Machine-learning estimates for real and hypothetical materials

| Crystal | Theory | Remark | ρ [g/cm³] |
|---|---|---|---|
| a-La2O3-ZrO2-HfO2-Sc2O3 (molar ratio 36.4:30:27.1:6.4) | ML-r2SCAN+rVV10 | a learned potential made the glass | 6.5 |
| a-Se90As4Ge3Sb3 | ML-r2SCAN+rVV10 | a learned potential made the glass | 4.3 |